Estimated by a model fitted to DFT

{"formula": "monoclinic ZrO₂", "sg": "P2₁/c", "case": "Na interstitial defect adjacent to a Cl interstitial defect", "xc": "ML-estimated HSE06", "remark": "shallow levels aren't counted", "(3+/2+) level relative to the valence band maximum [eV]": 0.31}